Machine-learning estimates, not calculations

formula & symmetry & case & functional & remark & result \\
\hline
alpha-quartz SiO2 & - & P_O substitutional defect and an interstitial F atom on neighbouring sites & ML-predicted HSE06 & shallow levels aren't counted & (-1/-2) level measured from the valence band maximum 5.35 eV \\
germanium & - & Zn_Ge-Fe_i complex & estimated HSE06 & - & energy gain upon Zn_Ge(-2) + Fe_i(+1) → Zn_Ge–Fe_i(-1) 0.82 eV \\
monoclinic HfO2 & P21/c & Sr substituting for Hf as a nearest neighbour of an interstitial Fe atom & ML-predicted HSE06 & shallow levels aren't counted & ε(+1/0) above the valence band maximum 2.4 eV \\
cubic In2O3 & - & F substituting for O adjacent to a single Cu atom replacing In & ML-estimated HSE06 & - & binding energy (positive if they attract) (between neutral defects) 2.16 eV \\